Rough figures, taken from calculations and perturbed at random

Sc2O3, Hf(i) in charge state +2, bixbyite, unpaired electrons: 2 by approximate r2SCAN -> migration energy (in all three dimensions) 2.44 eV
diamond cubic Si, nearest-neighbour configuration of Zn at a site normally held by Si and one Fe atom in an interstitial position by approximate HSE06 -> transition level above valence band (0/-1) 0.39 eV
ZrSiO4 (I41/amd), migration of interstitial Br, zircon-type, charge +1 by approximate r2SCAN -> migration barrier (along [0 0 1]) 0.53 eV
zinc-blende ZnTe, 0 state of Sn_Zn + V_Zn complex by approximate r2SCAN -> rate-limiting migration barrier (in all three dimensions) 1.32 eV
hafnon, HfSiO4, complex of Si at a Hf site and a Hf vacancy by approximate HSE06 -> fixed-charge binding energy for Si_Hf(0) + v_Hf(-2) → Si_Hf–v_Hf(-2) 2.41 eV
monoclinic HfO2 (P21/c), 1NN complex of a vacancy left by a missing O atom with the Sr-on-Hf substitution by approximate HSE06 -> binding energy of the 0 complex 2.42 eV
Ge-I, Ga-on-Ge substitution and a single C atom replacing Ge side by side by approximate HSE06 -> equilibrium binding energy at the valence band's top 0.24 eV
orthorhombic Si2N2O, Ga_i(+1) by approximate r2SCAN -> energy barrier for diffusion (excluding formation) (along [0 0 1]) 0.27 eV